Calculated results with some random noise added

crystal & symmetry & case & theory & remark & -2/-4 level relative to the VBM [eV] \\
\hline
monoclinic HfO2 & P21/c & Mg occupying one Hf site and Ca on the Hf sublattice side by side & approximate HSE06 & the host may rearrange around Ca_Hf–Mg_Hf(-2); Ca_Hf–Mg_Hf(-4) may not be converged & 2.04 \\